Predictions of a model fitted to DFT for possibly hypothetical materials (not simulated directly)

With ML-r2SCAN, we obtain for Mg3Mn3Cr2Te8Se8 in R-3m a room-temperature resistivity of 116 μΩ-cm.
With ML-r2SCAN, we obtain for Zr6InGa in P4/mmm a room-temperature resistivity of 45.2 μΩ-cm.
Calculations on Ca4Si2GeAsRh4 in P4mm, tetragonal with ML-r2SCAN yield a room-temperature resistivity of 31.3 μΩ-cm.
With ML-r2SCAN, we obtain for Ba8As2P3 in Cmmm, orthorhombic a room-temperature resistivity of 156 μΩ-cm.